1. mercury zinc selenide HgZn2Se3 (Cc), T = 300 K: ML-r2SCAN+rVV10 median speed (heat carriers) 1.7 km/s
2. BaNi2(NbO4)2 (P21), T = 300 K: ML-r2SCAN+U median speed (heat carriers) 2.8 km/s